compound	symmetry	functional	cohesive energy E_c [eV atom⁻¹]
rhombohedral Ba2RhZn	R3m	ML-r2SCAN+rVV10	3.3